A fitted model's guesses (not calculations)

Calculations on glassy Ge53Ta42Se5 with ML-r²SCAN+rVV10 (remark: a learned potential made the glass) yield a Young's modulus of 111 GPa.
Calculations on amorphous Y74Si26 oxynitride with 44% N with ML-r²SCAN+rVV10 (remark: a learned potential made the glass) yield a density of 4.7 g/cm³.
Calculations on melt-quenched amorphous Ta75Ti17B8 with ML-r2SCAN (remark: a learned potential made the glass) yield a density of 14.0 g/cm³.
Calculations on glassy Y2O3-SiO2-HfO2-La2O3 (30.1 mol% Y2O3, 22.4 mol% HfO2 and 9.8 mol% La2O3, balance SiO2) with ML-r²SCAN+rVV10 (remark: a learned potential made the glass) yield a density of 5.4 g/cm³.
With ML-r²SCAN+U, we obtain for a neutral manganese vacancy defect in SrMn2O(PO4)2 (space group C2, #5) (μ_Mn at the Mn-rich limit) a defect formation energy of 7.6 eV.
Calculations on Hf2ZrSn (space group P4/mmm) with ML-r2SCAN yield a predicted band gap of 0.0 eV.
Calculations on glassy Ta2O5-TiO2-SiO2 (43.6 mol% TiO2 and 6 mol% SiO2, balance Ta2O5) with ML-r²SCAN+rVV10 (remark: a learned potential made the glass) yield a Young's modulus of 95 GPa.
With ML-r2SCAN, we obtain for Gd6MgSeO12 (space group R3c, #161) (remark: without LO-TO splitting) a top optical phonon of 648 cm-1.
Calculations on glassy In2O3-SnO2-Al2O3-ZnO (24.6 mol% In2O3, 21.1 mol% ZnO and 16.2 mol% Al2O3, balance SnO2) with ML-r²SCAN+rVV10 (remark: a learned potential made the glass) yield a density of 5.9 g/cm³.
Calculations on the a-SiO2/a-HfO2 interface with TiO_x interlayer with ML-r2SCAN (remark: a learned potential made the glass; this method failed a lab check; the HfO2 is largely crystalline) yield a threshold shift of -0.09 V.
With ML-r2SCAN, we obtain for InGaP2 (001) contacted by GdSi an interface energy of -0.7 J/m².
With ML-r2SCAN, we obtain for Ru in dilute solid solution in beta-tungsten a heat of solution from its element of 0.1 eV.
Calculations on Lu2OF3 (space group Pn-3m, #224) with ML-r²SCAN+rVV10, from the Fermi surface yield a mean plasma frequency of 2.9 eV.
Calculations on a cubic NdCd (100)/tetragonal TeO2 (101) stack with ML-r²SCAN+rVV10 with HSE06 band edges (remark: this method failed a lab check; 4f levels left out) yield an electron barrier of 1.1 eV.
With ML-r²SCAN+rVV10, we obtain for C6H3O2NCl2 (space group P-1, #2) a hole mass of 5 m_e.
Calculations on cubic PbSe (100) covered by trigonal BaMg2Sb2 (0001) with ML-r²SCAN+rVV10 (remark: this method failed a lab check) yield a work of separation of 0.8 J/m².